Estimated by a model fitted to DFT

ML-predicted HSE06 gives Nb on the Hf sublattice paired with Ti on the Hf sublattice at nearest-neighbour distance in monoclinic HfO2 (remark: shallow levels aren't counted) a transition level above valence band (-1/-2) of 4.77 eV. estimated HSE06 gives Li substituting for Al paired with a missing Al atom in α-Al2O3 (remark: shallow levels aren't counted) a transition level below conduction band (-2/-3) of 5.96 eV.